# Machine-learning estimates for known or invented materials (not simulated directly)

At the ML-r2SCAN+rVV10 with HSE06 band edges level, the Sn(100)/single-layer GaS junction (remark: this method failed a lab check) shows an electron barrier of 0.67 eV.

At the ML-r2SCAN+rVV10 with HSE06 band edges level, the Mg(0001)/single-layer PtS2 junction (remark: this method failed a lab check) shows an electron barrier of 1.24 eV.

At the ML-r2SCAN+rVV10 with HSE06 band edges level, monolayer GaS on Al(100) (remark: this method failed a lab check) shows an electron barrier of 0.84 eV.

At the ML-r2SCAN+rVV10 with HSE06 band edges level, monolayer h-BN on Td-WTe2 (remark: this method failed a lab check) shows an electron barrier of 3.49 eV.